{"formula": "NbCeO4", "sg": "I41/amd, tetragonal", "xc": "ML-r2SCAN+U", "separation of the two highest valence bands in the VBM spin channel [eV]": 1.168}
{"formula": "Al5IrNiLa", "sg": "Imm2, orthorhombic", "xc": "ML-r2SCAN meta-GGA", "logarithmic volume derivative of the magnetic moment": 2.37}
{"formula": "TaP2Se6", "sg": "R3", "xc": "ML-r2SCAN+rVV10 and r2SCAN", "maximum longitudinal piezoelectric voltage coefficient g33* [mV m/N]": 48}
{"formula": "body-centered cubic W (110)/Mg2PN3 (100) interface, coincidence cell 2", "xc": "ML-r2SCAN+rVV10", "interface dipole potential step ΔV [eV]": 2.87}